Estimated by a model fitted to DFT

compound; method; remark; result
fcc Cu(111)/rhombohedral RbDyS2(0001) stack; ML-r2SCAN+rVV10; this method failed a lab check: work of separation; work of separation (WoS) 0.33 J m⁻²
fcc Pt(111)/γ-AgI(111)B stack; ML-r2SCAN+rVV10; this method failed a lab check: work of separation; work of separation (WoS) 1.14 J m⁻²
R-3m BaGeF6(11-20) on P21/c PrCuS2(001); ML-r2SCAN+rVV10; -; work of separation (WoS) 0.43 J m⁻²
La(111)/SiO2(0001) (quartz structure) stack; ML-r2SCAN+rVV10; this method failed a lab check: a work of adhesion's change between two substrates; interfacial cleavage energy 0.39 J m⁻²
Imma Zn2SnO4(001) [spinel (100)] on P4/nmm BaHCl(001); ML-r2SCAN+rVV10; -; work of separation (WoS) 0.62 J m⁻²
hexagonal Co(0001)/tetragonal Sm2O2Te(101) stack; ML-r2SCAN+rVV10; this method failed a lab check: work of separation; work of separation (WoS) 1.45 J m⁻²
I4/mcm Co2B(110) on P4/mmm BaNb7O9(001); ML-r2SCAN+rVV10; -; work of separation (WoS) 1.91 J m⁻²
bcc W(100)/Td-TaIrTe4(001) stack; ML-r2SCAN+rVV10; -; work of separation (WoS) 1.88 J m⁻²
Fd-3m HfW2(100) on R-3m Bi2Te3(0001); ML-r2SCAN+rVV10; this method failed a lab check: work of separation; work of separation (WoS) 2.82 J m⁻²
Immm LiC(101) on P63/mmc AgAlO2(11-20); ML-r2SCAN+rVV10; -; work of separation (WoS) 0.9 J m⁻²
hexagonal C(0001)/cubic YZn(100) stack; ML-r2SCAN+rVV10; -; work of separation (WoS) 1.35 J m⁻²
Ni(001)/TaN-terminated TaN(11−21) (ε-TaN structure) stack; ML-r2SCAN+rVV10; this method has passed no lab check, and failed one on pairs that react; interfacial cleavage energy 3.47 J m⁻²
tetragonal TiAl3(112)/fcc Au(111) stack; ML-r2SCAN+rVV10; -; work of separation (WoS) 2.89 J m⁻²
F-43m CuI(110) on I4/mmm Rb2HgO2(101); ML-r2SCAN+rVV10; -; work of separation (WoS) 0.21 J m⁻²
Cu(001)/TiAl-terminated Ti3AlC(111) (antiperovskite type) stack; ML-r2SCAN+rVV10; this method has passed no lab check, and failed one on pairs that react; interfacial cleavage energy 3.79 J m⁻²
α-Pa(110)/B2 VTc(111) stack; ML-r2SCAN+rVV10; -; work of separation (WoS) 5 J m⁻²
P63/mcm Ti5Si3(10-10) on P42/mnm CrO2(110); ML-r2SCAN+rVV10; -; work of separation (WoS) 4.78 J m⁻²
rutile RuO2(100)/cubic CoSi2(110) stack; ML-r2SCAN+rVV10; -; work of separation (WoS) 3.45 J m⁻²
Cd(0001)/TiAl-terminated Ti3AlC(111) (antiperovskite type) stack; ML-r2SCAN+rVV10; this method has passed no lab check, and failed one on pairs that react; interfacial cleavage energy 2.16 J m⁻²
cubic CoAl(110)/trigonal SrMg2N2(10-11) stack; ML-r2SCAN+rVV10; this method failed a lab check: work of separation; work of separation (WoS) 1.05 J m⁻²
hexagonal YCu5(10-10)/tetragonal PtS(110) stack; ML-r2SCAN+rVV10; this method failed a lab check: work of separation; work of separation (WoS) 3.36 J m⁻²
F-43m GaAs(110) on Cmc21 BaMgF4(010); ML-r2SCAN+rVV10; -; work of separation (WoS) 0.59 J m⁻²
P4/mmm TiAlN2(001) [rock salt (100)] on P-4m2 InGaAs2(100) [zincblende (110)]; ML-r2SCAN+rVV10; this method failed a lab check: work of separation; work of separation (WoS) 1.42 J m⁻²
tetragonal NbTe4(100)/tetragonal Ca4Sb2O(001) stack; ML-r2SCAN+rVV10; this method failed a lab check: work of separation; work of separation (WoS) 0.49 J m⁻²
fcc Pt(111)/cubic YB12(110) stack; ML-r2SCAN+rVV10; -; work of separation (WoS) 4.15 J m⁻²
Pt3Sn(111)/TiB(101) (FeB type) stack; ML-r2SCAN+rVV10; this method has passed no lab check, and failed one on pairs that react; interfacial cleavage energy 3.63 J m⁻²
chalcopyrite AgGaTe2(101)/cubic Li2Te(110) stack; ML-r2SCAN+rVV10; -; work of separation (WoS) 0.33 J m⁻²
cubic PdCu3(111)/tetragonal BaO2(001) stack; ML-r2SCAN+rVV10; this method failed a lab check: work of separation; work of separation (WoS) 0.87 J m⁻²
L10 MnPt(110)/orthorhombic LaRh(111) stack; ML-r2SCAN+rVV10; -; work of separation (WoS) 2.84 J m⁻²
P-3m1 Ni2In3(10-10) on Im-3m Nb(110); ML-r2SCAN+rVV10; -; work of separation (WoS) 3.33 J m⁻²
rhombohedral Ni3C(01-12)/tetragonal NbPd3(101) stack; ML-r2SCAN+rVV10; -; work of separation (WoS) 5.25 J m⁻²
B2 HoMg(100)/Heusler Co2FeSi(110) stack; ML-r2SCAN+rVV10; -; work of separation (WoS) 3.09 J m⁻²